Neural-network predictions for materials that may not exist.

Compound; Space group; System; Theory; Remark; Result
C₄H₁₂Cl₂O₈P₂Zn₂; P1̄; -; ML-r²SCAN+rVV10; -; effective mass of holes in the c direction 5.7 m₀
Ga₃Pt₄HfY₂; P4̄m2; -; ML-r²SCAN; -; optical absorption per unit volume of a small spherical particle in water between 700 and 1350 nm 6.39 μm²/μm³
Sr₃BSbN₂; Pnma; -; ML-r²SCAN+rVV10 shifted to the HSE06 gap; -; optical absorption edge at 10 μm⁻¹ (direct transitions only) 2.63 eV
Ba2MgPd2; C2/m; -; ML-r²SCAN; -; lowest plasmon energy ħω_pl 7.0 eV
Ti₃SrO₇; Pnma; -; ML-r²SCAN; -; phonon free energy Fph(1000 K) -206 meV per atom
ReFeCrVMg₁₅; P6̄m2; -; ML-r²SCAN; -; magnetic energy difference ΔE = E_other − EFM (lowest-energy other order) -37 meV per magnetic atom
GaSi₂Ni₈Ru₃Pt₂; C2/m; -; ML-r²SCAN; probably metallic, and in good metals electrons carry most of the heat; glass limit of κ_lat 1.23 W m-1 K-1
TiTa2ZnC2; Cm; -; ML-r²SCAN; -; bulk resistivity × electron mean free path 28.4 ×10⁻¹⁶ Ω m²
CrRb₄S₄; P4₂/nmc; -; ML-r²SCAN+rVV10 and r²SCAN; -; e⁻ polaron binding energy 97 meV
ScAu₂Te₃; Imm2; -; ML-r²SCAN+rVV10; -; daylight transmission at 10 nm thickness 41.6 %
bismuth chromite; P1̄; -; ML-r²SCAN+U and PBEsol+U; -; wavenumber of the most intense infrared band 415 cm-1
Cs2ZrF6; P-3m1; -; ML-r²SCAN; -; phonon free energy Fph(298 K) -23 meV per atom
Al₅O₃N₃; Pmm2; -; ML-r²SCAN; -; phonon free energy Fph(298 K) 83 meV per atom
Ta₃Hf₂Ge₄; P4₁2₁2; -; ML-r²SCAN; -; interband contribution to ε2 at 0.5 eV 67
NaDyO2; R-3m; interstitial Na; ML-HSE; "further charges may be stable; 4f levels left out"; donor ionization energy (+/0) 0.11 eV
NiAgY₃; Cmcm; -; ML-r²SCAN; -; E_coh 4.19 eV/atom